Estimated by a model fitted to DFT

film of P-421m BaS3 (001) on F-43m SiC (100) by estimated r²SCAN+rVV10 → work per unit area to separate the interface into two free surfaces 2.9 J m-2
film of Fm-3m Li2O (111) on Pnma NdRhO3 (011) by estimated r²SCAN+rVV10 → work per unit area to separate the interface into two free surfaces 1.41 J m-2
interface between Bi (0001) and tungsten carbide-type MoC (10−10) by estimated r²SCAN+rVV10 (remark: this method has passed no lab check, and failed one on pairs that react) → reversible work per unit area to separate the interface into two free surfaces 0.89 J m-2
Be(0001) on LiTaO3(10−10) (lithium niobate structure) by estimated r²SCAN+rVV10 (remark: this method failed a lab check: a work of adhesion's change between two substrates) → reversible work per unit area to separate the interface into two free surfaces 0.88 J m-2
film of R-3c Zr3O (10-11) on P21212 Pd7Se4 (010) by estimated r²SCAN+rVV10 → work per unit area to separate the interface into two free surfaces 3.92 J m-2
P63/mmc AuSn(0001) on Pm-3m LaZn(110) by estimated r²SCAN+rVV10 → work per unit area to separate the interface into two free surfaces 2.64 J m-2
film of F-43m VFeSb (100) on Fd-3m ZnGa2O4 (100) by estimated r²SCAN+rVV10 → work per unit area to separate the interface into two free surfaces 2.39 J m-2
film of P4/nmm LaCuOS (102) on Pnma LaLuO3 (100) by estimated r²SCAN+rVV10 → work per unit area to separate the interface into two free surfaces 1.2 J m-2
film of P4/mmm CoPt (001) on Cmcm ZrSi2 (021) by estimated r²SCAN+rVV10 → work per unit area to separate the interface into two free surfaces 4.13 J m-2
P21/c HfO2(111) on P212121 ZnO2H2(001) by estimated r²SCAN+rVV10 → work per unit area to separate the interface into two free surfaces 1.39 J m-2
film of P63/mmc Zr (0001) on Fd-3m MgAl2O4 (110) by estimated r²SCAN+rVV10 (remark: this method failed a lab check: work of separation) → work per unit area to separate the interface into two free surfaces 2.13 J m-2
film of Fm-3m Cu (100) on I4/mmm TiGa3 (101) by estimated r²SCAN+rVV10 → work per unit area to separate the interface into two free surfaces 2.92 J m-2
film of Pnma LaFeO3 (100) on P-4m2 Si3Ge (110) [diamond structure (100)] by estimated r²SCAN+rVV10 → work per unit area to separate the interface into two free surfaces 1.69 J m-2
I4/mmm TaNi2(001) on Imma Zn2SnO4(001) [spinel (100)] by estimated r²SCAN+rVV10 (remark: this method failed a lab check: work of separation) → work per unit area to separate the interface into two free surfaces 2.51 J m-2
film of Fm-3m YH2 (110) on Pnma TiSi (110) by estimated r²SCAN+rVV10 → work per unit area to separate the interface into two free surfaces 2.06 J m-2
interface between V (110) and M′-fergusonite-type YTaO4 (010) by estimated r²SCAN+rVV10 (remark: this method failed a lab check: a work of adhesion's change between two substrates) → reversible work per unit area to separate the interface into two free surfaces 2.1 J m-2